Rough figures, taken from calculations and perturbed at random

alpha-Al2O3 in R-3c, complex of one Y atom in place of a host Al atom and substitutional C on the Al site at nearest-neighbour separation | approximate HSE06 (remark: C_Al–Y_Al(-5) can rearrange into a lower defect; C_Al–Y_Al(-5) has rearranged away from the named sites; the host may rearrange around C_Al–Y_Al(-5); C_Al–Y_Al(-5) may not be converged; the host may rearrange around C_Al(-3)) | binding energy (positive if they attract) (C_Al(-3) + Y_Al(0) + 2 e⁻ → C_Al–Y_Al(-5)) 3.6 eV
α-quartz SiO2 in P3221, Al at a site normally held by Si and the C_O substitutional defect side by side | approximate HSE06 (remark: Al_Si–C_O(+3) may not be converged) | Fermi-level-dependent binding energy at the valence band's top 5.68 eV